{"compound": "Ba7Mg3SnPd10Au3", "space_group": "#155", "method": "ML-DFT (r2SCAN)", "shear modulus μ [GPa]": 18}
{"compound": "MgZr5In4Fe2Ni5", "space_group": "#25", "method": "ML-DFT (r2SCAN)", "shear modulus μ [GPa]": 58}
{"compound": "Ti2W10Re3Ba", "space_group": "#74", "method": "ML-DFT (r2SCAN)", "shear modulus μ [GPa]": 92}
{"compound": "V6Fe6Si", "space_group": "Fd-3m", "method": "ML-DFT (r2SCAN)", "shear modulus μ [GPa]": 102}
{"compound": "Ba7La9Ga7FeCo2", "space_group": "#107", "method": "ML-DFT (r2SCAN)", "shear modulus μ [GPa]": 15}
{"compound": "LaGdSiO5", "space_group": "#14", "method": "ML-DFT (r2SCAN)", "shear modulus μ [GPa]": 54}
{"compound": "PtAu2O6", "space_group": "#8", "method": "ML-DFT (r2SCAN)", "shear modulus μ [GPa]": 41}
{"compound": "La5Si4Te6S7", "space_group": "#63", "method": "ML-DFT (r2SCAN)", "shear modulus μ [GPa]": 19}
{"compound": "Ca2Ge6Bi", "space_group": "#164", "method": "ML-DFT (r2SCAN)", "shear modulus μ [GPa]": 22}
{"compound": "La4Sc9Te3Ir3Rh", "space_group": "#115", "method": "ML-DFT (r2SCAN)", "shear modulus μ [GPa]": 30}
{"compound": "NbGe", "space_group": "#12", "method": "ML-DFT (r2SCAN)", "shear modulus μ [GPa]": 80}
{"compound": "Ba6Sr3Mn2Ga6", "space_group": "#1", "method": "ML-DFT (r2SCAN)", "shear modulus μ [GPa]": 12}
{"compound": "LaTa2S6", "space_group": "#12", "method": "ML-DFT (r2SCAN)", "shear modulus μ [GPa]": 22}
{"compound": "RhPdB", "space_group": "#43", "method": "ML-DFT (r2SCAN)", "shear modulus μ [GPa]": 64}
{"compound": "Mg4ZnP2BrN", "space_group": "#2", "method": "ML-DFT (r2SCAN)", "shear modulus μ [GPa]": 33}
{"compound": "Ca5Sc6Mo2O20", "space_group": "#9", "method": "ML-DFT (r2SCAN)", "shear modulus μ [GPa]": 67}
{"compound": "ScRe4Si2", "space_group": "P42/mnm", "method": "ML-DFT (r2SCAN)", "shear modulus μ [GPa]": 98}
{"compound": "Ca3ScMg4", "space_group": "#123", "method": "ML-DFT (r2SCAN)", "shear modulus μ [GPa]": 18}
{"compound": "Zr2HfN3", "space_group": "C2/m", "method": "ML-DFT (r2SCAN)", "shear modulus μ [GPa]": 164}
{"compound": "Ni3ZnTi2", "space_group": "#191", "method": "ML-DFT (r2SCAN)", "shear modulus μ [GPa]": 73}
{"compound": "Hf2TiAg6S9", "space_group": "#13", "method": "ML-r²SCAN+rVV10", "shear modulus μ [GPa]": 16}
{"compound": "YInTeSe", "space_group": "#160", "method": "ML-DFT (PBEsol)", "shear modulus μ [GPa]": 16}
{"compound": "TiNb2Rh9", "space_group": "#123", "method": "ML-DFT (r2SCAN)", "shear modulus μ [GPa]": 154}
{"compound": "YTi2Se", "space_group": "#63", "method": "ML-DFT (r2SCAN)", "shear modulus μ [GPa]": 56}